Within ML-r²SCAN, Os2 Pr1 Si2 Ta2 W1 (space group I-4m2) is found to have a R at λ = 450 nm of 50.8 %.
Within ML-r²SCAN, P1 Si1 Ti4 (space group P3m1) is found to have a R at λ = 450 nm of 48.0 %.
Within ML-r²SCAN, Co1 Eu1 Sn5 (space group P4/mmm) is found to have a R at λ = 450 nm of 62.7 %.
Ca3Hf2Mg12Ta2Ru3 (space group Immm) was studied in ML-r²SCAN, where its R at λ = 450 nm equals 55.5 %.
NbCu3 (space group P4/nmm) was studied in ML-r²SCAN, where its R at λ = 450 nm equals 56.3 %.
Au2 Ge4 Mg1 Mn1 (space group P63/mmc) was studied in ML-r²SCAN, where its R at λ = 450 nm equals 61.0 %.
Within ML-r²SCAN, Au1 Fe2 Ru1 Zr4 (space group C2/c) is found to have a R at λ = 450 nm of 50.7 %.
Mo6 Ni6 Rh1 Sn1 Zn3 (space group Cmmm) was studied in ML-r²SCAN, where its R at λ = 450 nm equals 60.2 %.
Within ML-r²SCAN, Au5 Cu4 Ni1 (space group P4/mmm) is found to have a R at λ = 450 nm of 55.6 %.
Ge4 Lu1 Mg1 Ni1 (space group R3m) was studied in ML-r²SCAN, where its R at λ = 450 nm equals 53.0 %.
Within ML-r²SCAN, Sn2 Sr1 Zn3 (space group P63/mmc) is found to have a R at λ = 450 nm of 63.8 %.
C1 O3 S3 Sc8 (space group R-3m) was studied in ML-r²SCAN, where its R at λ = 450 nm equals 30.8 %.